Properties predicted by machine learning for materials that may not exist:

With ML-r2SCAN+rVV10 with HSE06 band edges, we obtain for Cu(111)/Sr-terminated orthorhombic perovskite-structured SrHfO3(101) an E_c − E_F at the interface of 2.6 eV.
With ML-r2SCAN+rVV10 with HSE06 band edges, we obtain for Au(001)/Ca-terminated orthorhombic perovskite-structured CaTiO3(010) an E_c − E_F at the interface of 1.9 eV.
Calculations on Pb(111)/orthorhombic perovskite-structured YAlO3(100) with ML-r2SCAN+rVV10 with HSE06 band edges yield an E_c − E_F at the interface of 3.1 eV.
Calculations on Pb(111)/fluorite-structured SrF2(110) with ML-r2SCAN+rVV10 with HSE06 band edges yield an E_c − E_F at the interface of 3.9 eV.
With ML-r2SCAN+rVV10 with HSE06 band edges, we obtain for Sn(100)/rutile-structured SnO2(101) an E_c − E_F at the interface of -0.2 eV.
Calculations on Ta(110)/scheelite-structured HfGeO4(001) with ML-r2SCAN+rVV10 with HSE06 band edges yield an E_c − E_F at the interface of 1.8 eV.
With ML-r2SCAN+rVV10 with HSE06 band edges, we obtain for Rh(111) on NaTaO3(120) (orthorhombic perovskite structure) an E_c − E_F at the interface of 0.7 eV.
With ML-r2SCAN+rVV10 with HSE06 band edges, we obtain for Ga(010)/pseudobrookite-structured Ta3N5(011) an E_c − E_F at the interface of 0.1 eV.
Calculations on Pd(001)/K-terminated cubic perovskite-structured KMgF3(001) with ML-r2SCAN+rVV10 with HSE06 band edges yield an E_c − E_F at the interface of 5.7 eV.
Calculations on K(110)/cubic perovskite-structured KMgF3(110) with ML-r2SCAN+rVV10 with HSE06 band edges yield an E_c − E_F at the interface of 1.7 eV.
With ML-r2SCAN+rVV10 with HSE06 band edges, we obtain for Cu(111) on Sc2O3(110) (bixbyite structure) an E_c − E_F at the interface of 2.4 eV.
With ML-r2SCAN+rVV10 with HSE06 band edges, we obtain for Cu3Au(111) on AlN(11−20) (wurtzite structure) an E_c − E_F at the interface of 3.1 eV.
With ML-r2SCAN+rVV10 with HSE06 band edges, we obtain for In(101)/lithium niobate-structured LiTaO3(10−10) an E_c − E_F at the interface of 1.0 eV.
With ML-r2SCAN+rVV10 with HSE06 band edges, we obtain for CuZn(110)/thortveitite-structured Sc2Si2O7(111) an E_c − E_F at the interface of 2.2 eV.
Calculations on Ru(0001) on LaGaO3(100) (orthorhombic perovskite structure) with ML-r2SCAN+rVV10 with HSE06 band edges yield an E_c − E_F at the interface of 2.1 eV.
Calculations on Al3Sc(111) on HfSiO4(100) (zircon structure) with ML-r2SCAN+rVV10 with HSE06 band edges yield an E_c − E_F at the interface of 2.2 eV.